{"compound": "Bi2TeSeCl2", "space_group": "P3m1", "method": "ML-r2SCAN+rVV10", "CBM effective mass [m_e]": 0.32}
{"compound": "Y₂Cu₂O₅", "space_group": "Pna2₁", "system": "interchange of one Cu atom and one Y atom, charge: 0", "method": "ML-r²SCAN", "formation energy of a close antisite pair [eV]": 2.06}
{"compound": "PHgBO₅", "space_group": "P3₁", "system": "neutral O-site vacancy, under oxygen-rich conditions", "method": "ML-r²SCAN", "defect formation energy [eV]": 2.46}
{"compound": "Bi₇GaSb₈O₃₂", "space_group": "C2", "method": "ML-r²SCAN", "bulk elastic modulus [GPa]": 128}
{"compound": "KAgBi₂O₄", "space_group": "C2", "method": "ML-r2SCAN+rVV10", "shear modulus μ [GPa]": 17.3}
{"compound": "(201̄) Mn₅Pd₂Pt₄ surface", "space_group": "C2/c", "method": "ML-r²SCAN", "surface energy σ [J/m^2]": 1.83}
{"compound": "BaSn₂Te₃", "space_group": "Pmc2₁", "method": "ML-r2SCAN+rVV10", "enthalpy of formation [eV atom⁻¹]": -0.84}
{"compound": "Ca₂PbTiO₆", "space_group": "Amm2", "method": "ML-r2SCAN, averaged at 300 K, over all directions", "⟨mh*⟩ [m_e]": 2.22}
{"compound": "BaFeTeO6", "space_group": "C2", "system": "(101) surface", "method": "ML-r²SCAN", "ionization potential [eV]": 5.75}
{"compound": "Cs₃ICl₂", "space_group": "P6₃mc", "method": "ML-r2SCAN+rVV10", "CBM effective mass [m_e]": 0.42}
{"compound": "H5C6F5", "space_group": "P-1", "method": "ML-r²SCAN", "high-frequency relative permittivity": 2.31}
{"compound": "a-Ta₀.₆Si₀.₄O₂.₃ in contact with Si₃Ge", "method": "ML-r2SCAN with hybrid band edges", "remark": "a learned potential made the glass; this method failed a lab check", "band offset CBM(Ta₀.₆Si₀.₄O₂.₃) − CBM(Si₃Ge) [eV]": 1.10}
{"compound": "RuSe₂(100) covered by ZnSe₂(100)", "method": "ML-r2SCAN+rVV10 with HSE06 band edges", "band offset VBM(ZnSe₂) − VBM(RuSe₂) [eV]": 0.59}
{"compound": "melt-quenched amorphous GaSe₄", "method": "ML-r2SCAN+rVV10", "remark": "a learned potential made the glass", "formation energy [eV atom⁻¹]": -0.23}
{"compound": "CuBSe₂", "space_group": "Pna2₁", "system": "F dopant on a Se site", "method": "ML-r2SCAN with HSE06 band edges", "remark": "further charges may be stable", "(0/+) CTL above the VBM [eV]": 1.14}
{"compound": "(101) Mn₃Co₄As surface", "space_group": "I4/mmm", "method": "ML-RPBE", "ΔE_CO* (RPBE) [eV]": -1.81}